A fitted model's guesses for real and hypothetical materials (not simulated directly)

When Sr2AlUO6 (P21/c) is calculated with ML-r2SCAN+U, the effective mass of electrons is 3.5 m₀.

We ran ML-r2SCAN with HSE06 band edges on sulfur substituting for oxygen in Ni2WO4 (P-1) (remark: further charges may be stable) and found that its E(0/+1) - E_VBM is 0.30 eV.

When amorphous W68Al32 oxynitride with 14% N is calculated with ML-DFT-r2SCAN (remark: a learned potential made the glass), the DC dielectric constant is 10.0.

We ran ML-DD-RSH-CAM on a sulfur-on-cadmium antisite defect in CdS (cadmium sulfide) (P63mc) (remark: further charges may be stable) and found that its E(0/+1) - E_VBM is 1.20 eV.